Estimates for ideal, clean interfaces

- cubic molybdenum(110) on a hexagonal zirconium diboride (10-11) substrate: ML-predicted r²SCAN+rVV10 work of interfacial separation 4.72 J m-2
- P-3m1 La2O3(0001) on P-3m1 Er2O2Se(0001): ML-predicted r²SCAN+rVV10 work of interfacial separation 2.08 J m-2
- orthorhombic dimolybdenum carbide (111) on a hexagonal tantalum diboride (10-12) substrate: ML-predicted r²SCAN+rVV10 work of interfacial separation 4.67 J m-2
- cubic FeCo(110) on a cubic cadmium sulfide (110) substrate: ML-predicted r²SCAN+rVV10 (remark: this method failed a lab check: work of separation) work of interfacial separation 1.89 J m-2
- rhombohedral bismuth(0001) on a trigonal calcium iodide (0001) substrate: ML-predicted r²SCAN+rVV10 (remark: this method failed a lab check: work of separation) work of interfacial separation 0.25 J m-2
- tetragonal Ta2Se(001) on a cubic Nb3Pt(100) substrate: ML-predicted r²SCAN+rVV10 work of interfacial separation 1.76 J m-2
- film of chromium(110) on litharge-structured lead(II) oxide (001): ML-predicted r²SCAN+rVV10 (remark: this method failed a lab check: a work of adhesion's change between two substrates) work of separation (WoS) 0.82 J m-2
- Cmcm TiSi2(010) on P63/m Nb3S4(10-10): ML-predicted r²SCAN+rVV10 work of interfacial separation 2 J m-2